Q: What does ML-r²SCAN shifted to the HSE06 gap give for RaCaB2O5 [Pbca]?
A: The long-wavelength birefringence is 0.040.

Q: What does ML-r2SCAN give for RhNi2Sc [P4/mmm, tetragonal]?
A: The Im(ε) at 633 nm is 25.5.

Task: estimate the ML-r2SCAN result for Ag2LaSr2 [P4/mbm, tetragonal].
Answer: imaginary part of the interband dielectric function at 0.75 eV 43.1

Q: What does ML-r²SCAN+U give for CoBaF4 [R-3c, rhombohedral]?
A: The highest LO phonon frequency at Γ is 493 cm-1.

Task: estimate the ML-r2SCAN result for Ge4GaTm [C2/m, monoclinic].
Answer: reflectivity (450 nm) 57.2 %

Q: What does ML-r2SCAN give for Ti3Ni2 [I4/mmm, tetragonal]?
A: The αs (opaque sample) is 40.9 %.

Task: estimate the ML-r2SCAN result for Mo4FeTa3 [Pmmm, orthorhombic].
Answer: electronic density of states N(EF) with SO coupling 0.585 per eV per atom

Task: estimate the ML-r2SCAN result for LaThC [R3m].
Answer: imaginary part of the interband dielectric function at 1 eV 26.6